Estimates, from a fitted model

For each compound: ML-estimated melting temperature T_m [K]; ML-estimated bulk modulus [GPa]; ML-estimated volume per atom [Å³ per atom]
HfCrCuB36S7: 2166, 166, 9.49
LuSn6As5: 980, 57, 24.5
Cs2SmF5: 1148, 26.6, 22.6
S3Ge: 666, 13.8, 24.6
SbBr5 (P6_3/mmc): 315, 7.6, 36.9
Tl2Ti(AsSe3)2: 742, 27.6, 26.4
MnC2O4: 977, 63, 11.11
Ti3As4Ir4: 1755, 184, 15.76